KLi3AlBrF10 (Imm2, No. 44) | ML-r2SCAN | infrared intensity sum: 4420 km/mol